Surrogate-model predictions for possibly hypothetical materials (not first-principles results):

CaY2Ag2O5 (C2/m) / ML-HSE06 / electronic permittivity 4.0
amorphous C54Si35H11 at 2.538 g/cm³ / ML-r²SCAN+rVV10 (remark: a learned potential made the glass) / Young's modulus 235 GPa
Tm3Zn3N (Fd-3m), (111) facet / ML-r²SCAN / adsorption energy of Cl by r2SCAN -3.5 eV
amorphous Si24Te47Se29 (at.%) / ML-r²SCAN+rVV10 (remark: a learned potential made the glass) / Young's modulus 14 GPa
hexagonal chromium aluminum carbide (0001) grown on hexagonal tungsten diselenide (0001) / ML-r²SCAN+rVV10 (remark: this method failed a lab check) / work of separation 1.5 J/m²
Ba3Ga(BO3)3 (R-3) / ML-r²SCAN (remark: without LO-TO splitting) / top optical phonon 1285 cm⁻¹
Cs3TlSn2S6 (C2/c), at a temperature of 300 K / ML-r²SCAN+rVV10 / isotopically pure lattice thermal conductivity 0.3 W/(m K)
orthorhombic ruthenium diantimonide (101) on top of tetragonal germanium dioxide (110) / ML-r²SCAN+rVV10 with HSE06 band edges / valence offset (film less substrate) 3.2 eV
AgSnSi2Se6 (C2/c) / ML-r²SCAN+rVV10 / plasma frequency 1.4 eV
Y9Bi7O16Se8 (Amm2), (100) facet / ML-r²SCAN / surface energy 0.8 J/m²
single-layer tungsten diselenide in contact with nickel ditelluride / ML-r²SCAN+rVV10 with HSE06 band edges (remark: this method failed a lab check) / electron barrier 1.1 eV
Cu2S2Se (P-1) / ML-r²SCAN / resistivity at 300 K 88 μΩ cm